Q: What does ML-r²SCAN shifted to the HSE06 gap + spin-orbit coupling give for NpGaCdO6 (P-31c)?
A: The birefringence Δn at 589 nm is 0.207.

Q: What does ML-DFT-HSE06 give for Co2TeO6 (P-31m)?
A: The index of refraction is 2.33.